Please note that all values here are machine-learned estimates of the indicated method's results, not actual calculations or measurements. Some random noise has been added.

The estimated r2SCAN+rVV10 prediction for the relaxed work of separation of a layer of In(101) on a substrate of rock salt-structured ZrC(110) with H at an areal density of 10.7 nm^-2 sandwiched between them (remark: this method has passed no lab check, and failed one on pairs that react) is 0.9 J m-2.
The estimated HSE prediction for the association energy (energy cost of separating the pair) for neutral defects of the S-Mg pair (S$_\text{i}$–Mg$_\text{Si}$) in zinc-blende Si$_{0.5}$Ge$_{0.5}$ (long-range-ordered alloy) is about 1.2 eV.
With the estimated HSE functional, the pair binding energy (isolated defects minus complex) for neutral pair from neutral constituents for La on Ge's site next to interstitial Mn in zinc-blende SiGe (F-43m, an ordered alloy) works out to 1.98 eV.
The estimated r²SCAN functional places the segregation energy (final minus initial energy as the dopant leaves the semiconductor interior for the best interface site) for Lu (hcp) on Si(111) with the Cl_i defect at the interface (remark: an idealized interface) at -5.1 eV.
